# Machine-learning estimates (not calculations)

crystal	symmetry	theory	predicted E_g [eV]
Sc2GaGe	Amm2, No. 38	ML-HSE06	0.00